Rough figures, taken from calculations and perturbed at random

At the approximate HSE06 level, the Sr–Ta complex (SrHf–TaHf) in ferroelectric orthorhombic hafnia (remark: the host may rearrange around Sr_Hf–Ta_Hf(+1)) shows a trap depth Ec − Et (-/+) of 4.94 eV.